Calculated results with some random noise added

Compound, Space group, Case, Theory, Remark, Result
zinc-blende GaAs, F-43m, Te on As's site next to Zn on Ga's site, approximate DFT-HSE06, -, binding energy (positive if they attract) (Te_As(+1) + Zn_Ga(-1) → Te_As–Zn_Ga(0)) 0.68 eV
zinc-blende InP, F-43m, N on P's site next to a vacancy of P, approximate DFT-HSE06, -, binding energy (positive if they attract) (Fermi level at mid-gap) -0.16 eV
CuAu-type InGaAs₂, -, "Si_{Ga}–Be_{Ga} center, alloy with ordered site occupancy", approximate DFT-HSE06, Be_Ga–Si_Ga(0) can rearrange into a lower defect, binding energy (positive if they attract) (Be_Ga(-1) + Si_Ga(+1) → Be_Ga–Si_Ga(0)) 0.62 eV
wurtzite ZnO, P63mc, S on O's site next to a vacancy of O, approximate DFT-HSE06, -, binding energy (positive if they attract) (S_O(0) + v_O(0) → S_O–v_O(0)) 0.09 eV
ferroelectric orthorhombic hafnium dioxide, -, Ta_{Hf}–La_{Hf} center, approximate DFT-HSE06, -, binding energy (positive if they attract) (La_Hf(-1) + Ta_Hf(0) → La_Hf–Ta_Hf(-1)) 0.41 eV
beta-gallia, -, Zn_{Ga}–Hf_{Ga} center, approximate DFT-HSE06, -, binding energy (positive if they attract) (Hf_Ga(+1) + Zn_Ga(0) → Hf_Ga–Zn_Ga(+1)) 0.49 eV
sinoite (disilicon dinitride oxide), -, Hᵢ–C_{N} center, approximate DFT-HSE06, C_N–H_i(-2) is lower with its parts further apart, binding energy (positive if they attract) (C_N(-1) + H_i(-1) → C_N–H_i(-2)) -0.89 eV
InGaZnO₄ (indium gallium zinc oxide), "P2/m, #10", "Sn_{Ga}–Mg_{Zn} center, alloy with ordered site occupancy", approximate DFT-HSE06, -, binding energy (positive if they attract) (between neutral defects) -0.32 eV
diamond cubic elemental silicon, -, Te_{Si}–Sb_{Si} center, approximate DFT-HSE06, -, binding energy (positive if they attract) (Sb_Si(+1) + Te_Si(0) → Sb_Si–Te_Si(+1)) 0.35 eV
beta-trisilicon tetranitride, "P6₃/m, #176", Mg_{Si}–Mg_{Si} center, approximate DFT-HSE06, -, binding energy (positive if they attract) (Mg_Si(-2) + Mg_Si(-1) → Mg_Si–Mg_Si(-3)) -0.5 eV
zinc-blende SiGe, -, "P_{Si}–Ga_{Si} center, alloy with ordered site occupancy", approximate DFT-HSE06, Ga_Si–P_Si(0) can rearrange into a lower defect; P_Si(+1) can rearrange into a lower defect, binding energy (positive if they attract) (Ga_Si(-1) + P_Si(+1) → Ga_Si–P_Si(0)) 0.75 eV
zinc-blende gallium(III) phosphide, -, Hᵢ–N_{P} center, approximate DFT-HSE06, -, binding energy (positive if they attract) (N_P(0) + H_i(-1) → N_P–H_i(-1)) 0.78 eV
4H-carborundum, "P6₃mc, #186", vanadium substituting for silicon neighboring chlorine substituting for carbon, approximate DFT-HSE06, -, binding energy (positive if they attract) (between neutral defects) 2.7 eV
HfZrO4, Pc, "Ga on Hf's site next to Si on Hf's site, an ordered alloy", approximate DFT-HSE06, some electrons of Ga_Hf–Si_Hf(-3) may be the host's own; some electrons of Ga_Hf(-3) may be the host's own; the host may rearrange around Ga_Hf(-3); some electrons of Si_Hf(-2) may be the host's own, binding energy (positive if they attract) (Fermi level at the conduction band's bottom) -0.21 eV
α-aluminium oxide, -, F_{O}–Ca_{Al} center, approximate DFT-HSE06, -, binding energy (positive if they attract) (Fermi level at the valence band's top) 0.15 eV
wurtzite gallium(III) nitride, -, Fᵢ–B_{Ga} center, approximate DFT-HSE06, B_Ga–F_i can rearrange into a lower defect; F_i can rearrange into a lower defect, binding energy (positive if they attract) (B_Ga(0) + F_i(0) → B_Ga–F_i(0)) 1.33 eV